Crystal; Space group; System; Functional; Remark; (+1/0) thermodynamic transition level above the valence band edge [eV]
Na1 Se2 Sm1; R3̄m, #166; iron substituting for samarium; ML-HSE; "further charges may be stable; 4f levels left out"; 0.0
SrCa2P2; P-3m1; S on P's site; ML-HSE; further charges may be stable; 2.3
CaZnS2; Pmc21; Ga on Zn's site; ML-r²SCAN with HSE06 band edges; further charges may be stable; 2.9
SbPS4; P-1; point defect Te_Sb; ML-r²SCAN+rVV10 with HSE06 band edges; further charges may be stable; 1.3
TiVO4; Pc; V on Ti's site; ML-HSE; further charges may be stable; 0.7
SnCdLi2S4; Pmn2_1; point defect Sb_Sn; ML-r²SCAN with HSE06 band edges; further charges may be stable; 2.0
ZnGd2O4; P4122; interstitial O; ML-r²SCAN with HSE06 band edges; further charges may be stable; 0.8
Nd4Na5Si4O16F; I-4; point defect Zr_Nd; ML-r²SCAN with HSE06 band edges; "further charges may be stable; 4f levels left out"; 5.3
In2Sr2O5; Ima2; point defect Mo_In; ML-HSE; further charges may be stable; 2.2
Sr4As2O; I4/mmm; V on Sr's site; ML-r²SCAN+rVV10 with HSE06 band edges; further charges may be stable; 1.0
SrLaMgPaO6; Pc; Y on Sr's site; ML-r²SCAN with HSE06 band edges; further charges may be stable; 4.2
ordered MgSnAs0.5P1.5; C2; point defect V_As; ML-DD-RSH-CAM; further charges may be stable; 0.8